GaAs0.5P0.5/ZnS0.5625Te0.4375 on GaAs(001) was studied in ML-HSE06 + SOC, where its estimated bandgap of the second layer equals 2.1 eV.

the GaP/GaAs interface on a (110) GaAs substrate was studied in ML-HSE06 + SOC, where its estimated bandgap of the second layer equals 1.3 eV.